Properties predicted by machine learning for materials that may not exist

* TiAl(101) on top of Mg2SiO4(100) (olivine type): ML-r2SCAN+rVV10 (remark: this method failed a lab check) ideal work of separation 1.11 J/m^2